amorphous Al65Si29Cu6 oxynitride with 35% N
functional: ML-r2SCAN+rVV10
remark: a learned potential made the glass
energy of formation ΔEf: -2.4 eV atom⁻¹

a-W46Ge28As8Se18 (at.%)
functional: ML-r2SCAN+rVV10
remark: a learned potential made the glass
energy of formation ΔEf: 0.1 eV atom⁻¹

a-In20Ge21Te59 (at.%)
functional: ML-r2SCAN+rVV10
remark: a learned potential made the glass
energy of formation ΔEf: -0.1 eV atom⁻¹

a-(Ga2O3)0.371(La2O3)0.144(SiO2)0.288(HfO2)0.197
functional: ML-r2SCAN+rVV10
remark: a learned potential made the glass
energy of formation ΔEf: -2.8 eV atom⁻¹

a-Si0.44B0.35Hf0.21O0.73N0.73
functional: ML-r2SCAN+rVV10
remark: a learned potential made the glass
energy of formation ΔEf: -2.0 eV atom⁻¹

W41Cu41P18 amorphous alloy (at.%)
functional: ML-r²SCAN
remark: a learned potential made the glass
energy of formation ΔEf: 0.2 eV atom⁻¹

amorphous Si83Zr17 oxynitride with 69% N
functional: ML-r2SCAN+rVV10
remark: a learned potential made the glass
energy of formation ΔEf: -1.7 eV atom⁻¹

amorphous Zn54Mg27Zr19 oxide
functional: ML-r2SCAN+rVV10
remark: a learned potential made the glass
energy of formation ΔEf: -2.4 eV atom⁻¹

a-(SiO2)0.65(SrO)0.26(ZnO)0.09
functional: ML-r2SCAN+rVV10
remark: a learned potential made the glass
energy of formation ΔEf: -3.0 eV atom⁻¹

a-ZrO2–HfO2–GeO2 (68 mol% ZrO2, 19 mol% HfO2, 13 mol% GeO2)
functional: ML-r2SCAN+rVV10
remark: a learned potential made the glass
energy of formation ΔEf: -3.4 eV atom⁻¹

a-(Al2O3)0.536(MgO)0.4(La2O3)0.064
functional: ML-r2SCAN+rVV10
remark: a learned potential made the glass
energy of formation ΔEf: -3.2 eV atom⁻¹

amorphous La35Au30Y29Si6 oxynitride with 50% N
functional: ML-r2SCAN+rVV10
remark: a learned potential made the glass
energy of formation ΔEf: -2.3 eV atom⁻¹